Estimated by a model fitted to DFT

Task: estimate the estimated HSE06 result for the Te–vacancy complex (Te$_{Ge}$–V$_{Ge}$) in diamond-cubic germanium.
Answer: binding energy (positive if they attract) (Te_Ge(+2) + v_Ge(-2) → Te_Ge–v_Ge(0)) 2.06 eV

Q: What does estimated HSE06 give for the As–Li complex (As$_{Si}$–Li$_{i}$) in 4H-silicon carbide?
A: The binding energy (positive if they attract) (between neutral defects) is 1.06 eV.